ML-r2SCAN+rVV10 predicts that amorphous Si-Te-Ge (34 at.% Te and 17 at.% Ge, balance Si) (remark: a learned potential made the glass) has a mass density of 4.19 g/cm^3.

ML-DFT-r2SCAN gives Al2O3 with a crystalline Nb3TaC4 overlayer (remark: a learned potential made the glass) an unrelaxed work of separation of 1.23 J/m².

ML-DFT-r2SCAN gives IrGa on GaP(001) an interface energy of 0.77 J/m².

ML-DFT-r2SCAN gives an amorphous SiO2/HfO2 gate stack with 75% Nb–25% U oxide dipole layer (remark: a learned potential made the glass; this method failed a lab check; the HfO2 is largely crystalline) a threshold voltage shift ΔVth of -0.259 V.

ML-r2SCAN+rVV10 predicts that amorphous Ni79Hf21 oxynitride with 11% N (remark: a learned potential made the glass) has a Young modulus of 117 GPa.

ML-r2SCAN+rVV10 with HSE06 band edges gives monolayer α-In2Se3 (tetrahedral In down) on Al(110) (remark: this method failed a lab check) a Schottky barrier to the conduction band of 0.15 eV.

ML-DFT-r2SCAN predicts that Zn2SiO4 in C2 has an effective hole mass of 3.9 mₑ.

ML-r2SCAN+rVV10 predicts that ZrSe3 (001) with a HfIr3 (100) overlayer (remark: this method failed a lab check) has a work of interfacial separation of 2.35 J/m².

ML-DFT-r2SCAN predicts that the Eu2 Mg1 O1(10-13) surface in P6_3/mmc has a work function of 2.72 eV.

ML-r2SCAN, quasi-harmonic to first order gives Zr4ScGeC5 in P2/m an αV/3 at 300 K (r2SCAN) of 6.9 ppm/°C.

ML-r2SCAN with hybrid band edges predicts that the La0.6Y0.4O0.91N0.39/GaN heterojunction (remark: a learned potential made the glass; this method failed a lab check) has a conduction band offset (La0.6Y0.4O0.91N0.39 minus GaN) of 0.63 eV.

ML-GW (G₀W₀@r2SCAN) predicts that K1 S3 Tl1 Zr1 in C2/m has an estimated band-gap energy of 2.43 eV.